| Compound | Symmetry | Theory | Result |
|---|---|---|---|
| AlGe2Pt2Rh | Cmcm, orthorhombic | ML-r²SCAN | ρ0λ along the best axis 11.6 ×10⁻¹⁶ Ω m² |
| CuSe2Y | P-42_1m, tetragonal | ML-r²SCAN shifted to the HSE06 gap | direct absorption onset at α = 1 μm⁻¹ 2.24 eV |
| CoMgS2 | P-4m2, tetragonal | ML-r²SCAN+rVV10 | sound velocity vT (shear mode) 2.75 km/s |
| AlMoO5Ti | Pnma, orthorhombic | ML-r²SCAN+U | magnetic energy difference ΔE = E_other − EFM (lowest-energy other order) -47 meV per magnetic atom |
| Cs4Te3PtPb2Se2 | C2 | ML-r²SCAN+rVV10 | predicted min. direct gap (incl. SOC) 1.26 eV |
| Mg4MnO5 | I4/m, tetragonal | ML-r²SCAN+U | predicted V(dE_g/dV) -5.09 eV |
| NiIr2As4 | P2 | ML-r²SCAN | interband part of Im ε(ω) at a photon energy of 1.5 eV 19.8 |
| Bi6Ca11Ga2O4Sc2 | I4/mmm, tetragonal | ML-r²SCAN | smallest principal plasma frequency 0.27 eV |